{"compound": "Mg6Ga2O9", "space_group": "R-3m", "system": "(0001) surface", "method": "ML-DFT (r2SCAN)", "surface energy [J/m²]": 1.29}
{"compound": "amorphous Te71Zn11Pb11Ga7 oxide", "method": "ML-r2SCAN+rVV10", "remark": "a learned potential made the glass", "Young's modulus [GPa]": 42.5}
{"compound": "Al2IrBr9", "space_group": "P-3m1", "method": "ML-r2SCAN+U and HSE06", "static permittivity": 4.35}
{"compound": "LaOF", "space_group": "P4/nmm", "system": "(101) surface, from the bulk band edges", "method": "ML-hybrid DFT (HSE06)", "ionization potential [eV]": 6.71}